# A fitted model's guesses for real and hypothetical materials (not calculations)

Task: estimate the ML-r2SCAN result for Ag2PS9Sn2Y2 (C2).
Answer: stiffness matrix element C11 75 GPa

Task: estimate the ML-r2SCAN result for Ir3La2PdSe4 (P-4m2).
Answer: stiffness matrix element C11 177 GPa

Q: What does ML-r2SCAN give for TaNi13 (Fm-3c)?
A: The stiffness matrix element C11 is 332 GPa.

Task: estimate the ML-r2SCAN result for Ca5GaPd4 (P4/mmm).
Answer: stiffness matrix element C11 84 GPa

Q: What does ML-r2SCAN+rVV10 give for PtSSe (C2/m)?
A: The stiffness matrix element C11 is 21 GPa.

Task: estimate the ML-r2SCAN result for Ag2Al2Ca (P4/nmm).
Answer: stiffness matrix element C11 98 GPa

Q: What does ML-r2SCAN give for Co2Dy4Ge4In (C2/m)?
A: The stiffness matrix element C11 is 174 GPa.

Task: estimate the ML-r2SCAN result for HfTi7Ga6 (Fmmm).
Answer: stiffness matrix element C11 224 GPa

Task: estimate the ML-r2SCAN result for CrN2Sr (P4/nmm).
Answer: stiffness matrix element C11 216 GPa

Task: estimate the ML-r2SCAN result for CoNaOV (P4/mmm).
Answer: stiffness matrix element C11 202 GPa

Task: estimate the ML-r2SCAN result for Cu2P2Tl (P2).
Answer: stiffness matrix element C11 105 GPa

Q: What does ML-r2SCAN+rVV10 give for Ag2AsBiS4 (P3m1)?
A: The stiffness matrix element C11 is 94 GPa.

Q: What does ML-r2SCAN give for CaO5SeTe (Pbca)?
A: The stiffness matrix element C11 is 77 GPa.

Task: estimate the ML-r2SCAN+rVV10 result for Al2Ga2Ge6O26Pt3Si (P-1).
Answer: stiffness matrix element C11 409 GPa

Task: estimate the ML-r2SCAN result for Ca2SiZrAs4 (P2/m).
Answer: stiffness matrix element C11 119 GPa

Q: What does ML-r2SCAN give for CaCr3PdY (Fmmm)?
A: The stiffness matrix element C11 is 115 GPa.